Estimates for ideal, clean interfaces

[ML-r2SCAN+rVV10] hcp Er(10-10) deposited on trigonal Tm2O2S(01-11) (remark: this method failed a lab check: work of separation): work of separation = 2.3 J/m²
[ML-r2SCAN+rVV10] orthorhombic Pt2Ge3(100) deposited on hexagonal AlB2(0001): work of separation = 3.02 J/m²
[ML-r2SCAN+rVV10] orthorhombic SrSn(010) deposited on monoclinic MgV2O6(001) (remark: this method failed a lab check: work of separation): work of separation = 1.17 J/m²
[ML-r2SCAN+rVV10] tetragonal Ca4As2O(001) deposited on NaCl-type KH(100): work of separation = 0.47 J/m²
[ML-r2SCAN+rVV10] cubic CsBr(100) deposited on cubic InP(110): work of separation = 0.45 J/m²
[ML-r2SCAN+rVV10] P6/mmm HfB2(0001) on F-43m GaAs(111)B (remark: this method failed a lab check: work of separation): work of separation = 3.66 J/m²
[ML-r2SCAN+rVV10] orthorhombic Mo2C(101) deposited on fcc Cu(110): work of separation = 3.94 J/m²
[ML-r2SCAN+rVV10] cubic ScPd3(110) deposited on body-centered cubic W(110): work of separation = 4.43 J/m²
[ML-r2SCAN+rVV10] Pm-3m Ti3AlC(100) on R-3m NaYS2(0001) (remark: this method failed a lab check: work of separation): work of separation = 0.53 J/m²
[ML-r2SCAN+rVV10] Pm-3m LaZn(100) on Immm LiC(011) (remark: this method failed a lab check: work of separation): work of separation = 1.12 J/m²
[ML-r2SCAN+rVV10] monoclinic As2Se3(010) deposited on cubic antiperovskite K3OI(110): work of separation = 0.3 J/m²
[ML-r2SCAN+rVV10] Ce(001) on Mo2B(101) (CuAl2 structure) (remark: this method has passed no lab check, and failed one on pairs that react): work of separation = 3.68 J/m²
[ML-r2SCAN+rVV10] cubic ThN(111) deposited on L12 Ni3Si(111): work of separation = 3.98 J/m²
[ML-r2SCAN+rVV10] hexagonal Tc(0001) deposited on trigonal SrMg2Bi2(10-11) (remark: this method failed a lab check: work of separation): work of separation = 1.59 J/m²
[ML-r2SCAN+rVV10] cubic ScPtSb(110) deposited on orthorhombic Na2PtO2(010): work of separation = 1.3 J/m²
[ML-r2SCAN+rVV10] hexagonal TlInS2(0001) deposited on tetragonal ZnF2(100): work of separation = 0.27 J/m²
[ML-r2SCAN+rVV10] cubic SrMg(110) deposited on orthorhombic SrSnO3(001) (remark: this method failed a lab check: work of separation): work of separation = 2.68 J/m²
[ML-r2SCAN+rVV10] tetragonal Pd4S(100) deposited on NaCl-type KH(110) (remark: this method failed a lab check: work of separation): work of separation = 1.73 J/m²
[ML-r2SCAN+rVV10] Pm-3m TaIr3(100) on Fm-3m Ag(111): work of separation = 3.4 J/m²
[ML-r2SCAN+rVV10] cubic PrB6(111) deposited on CaCu5-type ThIr5(0001): work of separation = 3.85 J/m²
[ML-r2SCAN+rVV10] hexagonal Dy(0001) deposited on orthorhombic Mo2C(010): work of separation = 3.97 J/m²
[ML-r2SCAN+rVV10] cubic Nb3Pt(111) deposited on hexagonal InN(0001)A (remark: this method failed a lab check: work of separation): work of separation = 4.21 J/m²
[ML-r2SCAN+rVV10] Pnma HfSi(210) on P213 RuSi(110) (remark: this method failed a lab check: work of separation): work of separation = 2.98 J/m²
[ML-r2SCAN+rVV10] cubic Pd3Sn(100) deposited on CsCl-type ErMg(100): work of separation = 4.07 J/m²
[ML-r2SCAN+rVV10] body-centered cubic Nb(110) deposited on hexagonal Tb(10-11): work of separation = 2.89 J/m²
[ML-r2SCAN+rVV10] cubic SrHg(110) deposited on cotunnite-type BaH2(100) (remark: this method failed a lab check: work of separation): work of separation = 0.74 J/m²
[ML-r2SCAN+rVV10] Pm-3m PrB6(111) on P63/mmc Be(0001): work of separation = 2.18 J/m²
[ML-r2SCAN+rVV10] orthorhombic CaB2O4(001) deposited on cubic InAs(110): work of separation = 0.42 J/m²
[ML-r2SCAN+rVV10] hexagonal Be(10-10) deposited on orthorhombic Ta5B6(010): work of separation = 4.59 J/m²
[ML-r2SCAN+rVV10] orthorhombic MoO3(100) deposited on cubic AlP(100): work of separation = 1.61 J/m²
[ML-r2SCAN+rVV10] P-6m2 WN(10-12) on Pnma TaVO5(100) (remark: this method failed a lab check: work of separation): work of separation = 1.32 J/m²
[ML-r2SCAN+rVV10] orthorhombic Cu2GeTe3(101) deposited on trigonal TiTe2(0001): work of separation = 0.4 J/m²